Estimated by a model fitted to DFT

[ML-r2SCAN+rVV10] AlAs(111)B with a GaAs(111)A overlayer: work of separation = 2.57 J/m²
[ML-r2SCAN+rVV10] NdGa₂(101̄1) with an AuSn(101̄0) overlayer: work of separation = 1.81 J/m²
[ML-r2SCAN+rVV10] Nb(110) with an Y₂C₃(110) overlayer: work of separation = 2.6 J/m²
[ML-r2SCAN+rVV10] CaMg₂As₂(0001) with a Nb₄AlC₃(0001) overlayer (remark: this method failed a lab check: work of separation): work of separation = 1.82 J/m²
[ML-r2SCAN+rVV10] P4/mmm MnPd(001) on P63mc BeO(11-20) (remark: this method failed a lab check: work of separation): work of separation = 1.08 J/m²
[ML-r2SCAN+rVV10] YMg(110) with a Mo₃Te₄(101̄1) overlayer: work of separation = 1.89 J/m²
[ML-r2SCAN+rVV10] Pm-3m SrTl(100) on F-43m AlAs(100) (remark: this method failed a lab check: work of separation): work of separation = 1.9 J/m²
[ML-r2SCAN+rVV10] SrHg(100) with an AuSn₄(010) overlayer: work of separation = 1.85 J/m²
[ML-r2SCAN+rVV10] Pnma Ni2Si(100) on Fm-3m YH2(110): work of separation = 2.71 J/m²
[ML-r2SCAN+rVV10] ZrN(100) with an IrSi(101) overlayer: work of separation = 2.54 J/m²
[ML-r2SCAN+rVV10] In(001) with an Al(111) overlayer: work of separation = 1.17 J/m²
[ML-r2SCAN+rVV10] Pt(001)/LaGaO₃(100) interface (remark: this method failed a lab check: a work of adhesion's change between two substrates): work of separation = 1.8 J/m²
[ML-r2SCAN+rVV10] Pd₂Ge(112̄1) with a HfSiS(001) overlayer: work of separation = 0.86 J/m²
[ML-r2SCAN+rVV10] P-6m2 WN(10-10) on Fm-3m CaSe(100) (remark: this method failed a lab check: work of separation): work of separation = 0.62 J/m²
[ML-r2SCAN+rVV10] CuSe₂(010) with an Al(100) overlayer: work of separation = 1.43 J/m²
[ML-r2SCAN+rVV10] Cr(110)/Ca-terminated CaSnO₃(010) interface (remark: this method failed a lab check: a work of adhesion's change between two substrates): work of separation = 1.46 J/m²
[ML-r2SCAN+rVV10] R-3c Ni3C(11-23) on P4/nmm ZrSiS(001): work of separation = 1.87 J/m²
[ML-r2SCAN+rVV10] I4/mmm In(101) on Im-3m V(100): work of separation = 2.88 J/m²
[ML-r2SCAN+rVV10] SrAgP(0001) with a MnAs(101̄0) overlayer (remark: this method failed a lab check: work of separation): work of separation = 0.94 J/m²
[ML-r2SCAN+rVV10] AuZn(110) with a Fe(100) overlayer: work of separation = 3.05 J/m²
[ML-r2SCAN+rVV10] KErTe₂(101̄4) with a TbAs(100) overlayer (remark: this method failed a lab check: work of separation): work of separation = 0.71 J/m²
[ML-r2SCAN+rVV10] Cu₃Au(111)/NiSi₂(111) interface (remark: this method has passed no lab check, and failed one on pairs that react): work of separation = 2.59 J/m²
[ML-r2SCAN+rVV10] ScRh₃(111) with an Ag(111) overlayer: work of separation = 3.04 J/m²
[ML-r2SCAN+rVV10] Ru(101̄1) with a Nb₂C(201) overlayer: work of separation = 4.79 J/m²
[ML-r2SCAN+rVV10] VB₂(101̄2) with a MnPd(101) overlayer: work of separation = 3.61 J/m²
[ML-r2SCAN+rVV10] AgMg(110)/Al-terminated AlB₂(0001) interface (remark: this method has passed no lab check, and failed one on pairs that react): work of separation = 1.94 J/m²
[ML-r2SCAN+rVV10] Sr₂NBr(0001) with a Co₂MnGe(110) overlayer (remark: this method failed a lab check: work of separation): work of separation = 0.44 J/m²
[ML-r2SCAN+rVV10] Cd(0001) with a Pd₃S(110) overlayer: work of separation = 2.24 J/m²
[ML-r2SCAN+rVV10] YNi₂(111) with a Sb(011̄5) overlayer: work of separation = 2.63 J/m²
[ML-r2SCAN+rVV10] F-43m LiZnN(100) on Fd-3m Gd2Ti2O7(100): work of separation = 1.69 J/m²
[ML-r2SCAN+rVV10] Ag₂O(110) with a LaPb₃(100) overlayer (remark: this method failed a lab check: work of separation): work of separation = 2.92 J/m²
[ML-r2SCAN+rVV10] HfIr₃(100) with a CoB(001) overlayer: work of separation = 4.9 J/m²